A fitted model's guesses (not simulated directly).

ML-r2SCAN predicts that La5RhSi2 (space group #140) has a Young's modulus of 45.1 GPa.
ML-HSE06 gives a (10-1)-oriented surface of Cu2HgSiSe2S2 (space group #5) (from the bulk band edges) a conduction band minimum below the vacuum level of 4.48 eV.